{"compound": "orthorhombic AlK₃Ge₂", "space_group": "Pnma", "system": "vacancy-mediated K self-diffusion, path: the easiest", "method": "ML-r2SCAN on a learned potential's paths", "E_m [eV]": 0.23}